Machine-learning estimates, not calculations

Crystal; Space group; Case; Theory; Result
polar orthorhombic HfO2; Pca21; Cd-on-Hf substitution neighboring a Cd-on-Hf substitution; ML-predicted HSE06 hybrid DFT; binding energy of the complex (energy released on pairing) for Cd_Hf^0 + Cd_Hf^0 -> (Cd_Hf-Cd_Hf)^0 0.99 eV
baddeleyite (ZrO2); -; Zn-on-Zr substitution neighboring an O interstitial; estimated HSE06 hybrid DFT; binding energy of the complex (energy released on pairing) for neutral pair from neutral constituents 1.49 eV